ML-r2SCAN with hybrid band edges gives the amorphous Si0.7Zn0.3O1.7/GaN insulator-semiconductor interface (remark: a learned potential made the glass; this method failed a lab check) a conduction-edge offset (barrier for electrons) of 2.64 eV.
ML-r2SCAN with HSE06 band edges predicts that TiRe on GaN(0001) (remark: this method failed a lab check) has an E_c − E_F at the interface of 0.30 eV.
ML-DFT-r2SCAN predicts that Nb3Ga2/SiGe (001) has an areal energy density of the interface of 0.91 J/m2.
ML-r2SCAN+rVV10 with HSE06 band edges predicts that Sc (0001) on a B-type pentoxide-structured Ta2O5 (111) substrate has an E_c − E_F at the interface of 0.52 eV.
ML-DFT-HSE06 predicts that F3GeK (space group P21/m) has a predicted bandgap energy of 5.28 eV.
ML-DFT-r2SCAN predicts that the (001) surface of ThSiSnGeP2Pd4 (space group P4/mmm) has a surface energy per unit area of 0.76 J/m2.
ML-r2SCAN+rVV10 predicts that a-Si31.3Pb3.1O65.6 (remark: a learned potential made the glass) has a modulus of elasticity of 59 GPa.
ML-DFT-r2SCAN gives Nb8Zn (space group I4/mmm) a formation energy of 0.01 eV atom⁻¹.